crystal & symmetry & theory & interconnect figure of merit ρλ [×10⁻¹⁶ Ω m²] \\
\hline
BaTi2Zn3 & P4/mmm & ML-r²SCAN & 22.8 \\
Hf2GaS2 & R-3m & ML-r²SCAN+rVV10 & 20.3 \\
Rb10Mg12In3Si3Bi3O & Imm2 & ML-r²SCAN & 106 \\
Ta6BOs2Rh3Au & P-62m & ML-r²SCAN & 15.8 \\